Estimated by a model fitted to DFT

Q: What does ML-r2SCAN+rVV10 give for the cubic Ta(111)/cubic PdSb2(111) interface?
A: The work of separation is 4.36 J/m².

Q: What does ML-r2SCAN+rVV10 give for Ag(001) in contact with Ca-terminated CaSnO3(010) (remark: this method failed a lab check: a work of adhesion's change between two substrates)?
A: The work of separation is 0.75 J/m².